# A fitted model's guesses for possibly hypothetical materials

According to ML-r²SCAN+rVV10, tetragonal Cs$_2$MnSe$_2$ in P4$_2$/m has a ∂E$_g$/∂p of 71 meV/GPa.
According to ML-r²SCAN, monoclinic ZnNbF$_6$ in C2/m has a ∂E$_g$/∂p of -3 meV/GPa.
According to ML-r²SCAN, monoclinic Ge(CO$_3$)$_2$ in P2$_1$/c has a ∂E$_g$/∂p of 87 meV/GPa.
According to ML-r²SCAN, monoclinic Pt$_2$SiP$_6$ in P2$_1$/c has a ∂E$_g$/∂p of 9 meV/GPa.